## Ag(001)–BeO(11−20) interface
ML-r2SCAN+rVV10 results
remark: this method failed a lab check
work of separation (WoS): 0.5 J/m^2